Machine-learning estimates, not calculations

At the surrogate HSE06 level, titanium in place of one aluminum atom beside a molybdenum atom occupying an aluminum site in θ-Al2O3 shows a binding energy (positive if they attract) (Mo_Al(0) + Ti_Al(-1) → Mo_Al–Ti_Al(-1)) of 0.53 eV.
According to ML-predicted HSE06, the nearest-neighbour pair of Br on the O sublattice and N occupying one O site in monoclinic HfO2 [P21/c] has a binding energy (positive if they attract) (Br_O(+1) + N_O(+2) → Br_O–N_O(+3)) of 0.32 eV.